The following values are all machine-learning estimates of the named functional's results, rather than calculations or measurements. Some random noise has been added.

Within surrogate r2SCAN+rVV10, the film-substrate work of separation (including relaxation, with the impurity remaining on the surface where it is more stable) for the interface between Pb(111) and Hf-ended aluminium diboride-type HfB2(0001) containing 10.5 N atoms per square nanometre (remark: this method has passed no lab check, and failed one on pairs that react) comes to about 1.1 J/m².
Surrogate r2SCAN+rVV10 puts the work of separation (relaxed, with the impurity staying on whichever surface gives the lower energy) for the Sn(100)/MoO2(100) (tugarinovite structure) stack with S at an areal density of 10.1 nm^-2 between the layers (remark: this method has passed no lab check, and failed one on pairs that react) at 1.38 J/m².
With surrogate r2SCAN+rVV10, the interfacial work of separation for the Ir(001)/β-gallia-type Al2O3(100) boundary decorated with 1.1e15 Zr atoms per square centimetre (remark: this method failed a lab check: a work of adhesion's change between two substrates) is 1.8 J/m2.
Applied to an interface holding 9.0e14 atoms/cm² of B between NiAl(110) and TaB(111) (CrB structure) (remark: not checked against measurements), surrogate r2SCAN gives the interfacial work of separation as about 3.2 J/m².
Entry for TiN(001) on La-ended X1 oxyorthosilicate-type La2SiO5(010) with Al impurities at 7.3e14 cm⁻² between them (remark: not checked against measurements): surrogate r2SCAN relaxed separation work (lower of the values for leaving the impurity on the film or on the substrate) = 0.5 J/m2.
Density functional theory with surrogate r2SCAN puts the separation energy per unit area (after relaxation, impurity kept on the side that minimizes the energy) for the Fe(110)-on-Ni2Si(210) (Co2Si structure) interface carrying an amount of F equivalent to 2/3 ML (remark: not checked against measurements) at about 0.5 J/m².
The surrogate r2SCAN data give the work of adhesion (energy per area to part the interface into relaxed surfaces, leaving the impurity where the energy is lower) for rock salt-type MgO(110) coated with Re(0001), with 13.8 atoms/nm² of C at the boundary (remark: not checked against measurements) as 1.8 J/m².
The work of adhesion (energy per area to part the interface into relaxed surfaces, leaving the impurity where the energy is lower) for the Be(0001)-on-aluminium diboride-type YB2(10-11) interface carrying 2.5 atoms/nm² of N (remark: this method has passed no lab check, and failed one on pairs that react), according to surrogate r2SCAN+rVV10, is 2.6 J/m².
Using surrogate r2SCAN, we find that the relaxed separation energy per unit area for Ni(001) on TiO2(110) (rutile structure) with 9.1e14 Cl atoms per square centimetre where the two meet (remark: not checked against measurements) is 0.06 J/m².
Question: For Sb(0001) on MnP-type NiSi(011) with 10.1 atoms of S per square nanometre trapped beneath the film (remark: not checked against measurements), what is the film-substrate work of separation (including relaxation, with the impurity remaining on the surface where it is more stable) in surrogate r2SCAN? Answer: 0.3 J/m2.
Applied to the Ag(111)/CuAl2-type Ni2B(112) stack with an amount of B equivalent to 1/3 ML between the layers (remark: not checked against measurements), surrogate r2SCAN gives the relaxed film-substrate work of separation as 1.94 J/m².
Density functional theory with surrogate r2SCAN puts the separation energy per unit area (after relaxation, impurity kept on the side that minimizes the energy) for MoB2(10-14) (rhombohedral MoB2 structure) coated with RuAl(110), with an amount of Mg equivalent to 1/3 ML at the boundary (remark: not checked against measurements) at 1.9 J/m².
Result for Pt(111) in contact with La2O3(0001) (A-type sesquioxide structure) across an interface containing H at 2.1 atoms per nm² (remark: this method failed a lab check: a work of adhesion's change between two substrates), surrogate r2SCAN+rVV10 level, separation energy per unit area (after relaxation, impurity kept on the side that minimizes the energy): about 1.5 J/m².
Note on the NiAl(110)-on-C49-type HfSi2(101) interface carrying Cl at an areal density of 4.7 nm^-2 (remark: not checked against measurements): interfacial work of separation (both surfaces relaxed, impurity retained by the one that binds it more strongly) with surrogate r2SCAN is 0.3 J/m².
The surrogate r2SCAN+rVV10 work of separation (relaxed, with the impurity staying on whichever surface gives the lower energy) for Tl(0001) on Li2SiO3(100) (lithium metasilicate structure) with a sheet density of 3.0e14 B atoms per cm² where the two meet (remark: this method failed a lab check: a work of adhesion's change between two substrates) is 0.20 J/m2.
Going by surrogate r2SCAN+rVV10, the work of separation for Sn(100) bonded to rhenium diboride-type ReB2(11-20) with a sheet density of 8.0e14 S atoms per cm² in between (remark: this method has passed no lab check, and failed one on pairs that react) should be 0.90 J/m2.
Q: What is the surrogate r2SCAN relaxed work of separation for Sr-ended cubic perovskite-type SrVO3(001) coated with W(110), with Cl at a coverage of 0.17 ML at the boundary (remark: not checked against measurements)? A: 0.4 J/m2.
Note that the surrogate r2SCAN+rVV10 interfacial work of separation for the Ru(0001)/Ta2C(01-12) (anti-CdI2 structure) interface with F at 4.4 atoms per nm² (remark: this method has passed no lab check, and failed one on pairs that react) is 2.5 J/m2.
